ML estimates:

| Formula | Space group | Theory | Result |
|---|---|---|---|
| rhombohedral NaTbO$_{2}$ | R$\bar{3}$m, #166 | ML-r2SCANh | ε$_{∞}$ 3.29 |
| TlSrVO4 | P212121 | ML-r2SCAN | ε$_{∞}$ (r2SCAN) 4.20 |
| monoclinic ScAlCuNiPS$_{8}$ | P2$_{1}$, #4 | ML-r2SCAN | ε$_{∞}$ 7.00 |
| Na2ZnGeSe4 | I-4 | ML-HSE06 | ε$_{∞}$ 4.94 |
| trigonal Ba$_{3}$Ta$_{4}$Nb$_{2}$O$_{18}$ | P$\bar{3}$1m, #162 | ML-r2SCAN | ε$_{∞}$ (r2SCAN) 3.75 |
| monoclinic Ho$_{4}$CdS$_{7}$ | Cm, #8 | ML-HSE06 | ε$_{∞}$ 6.41 |
| triclinic Ba$_{4}$SrCaI$_{4}$O$_{4}$ | P1, #1 | ML-HSE06 | ε$_{∞}$ 3.65 |
| Sr3Sn2O7 | Fmm2 | ML-r2SCAN | ε$_{∞}$ 3.72 |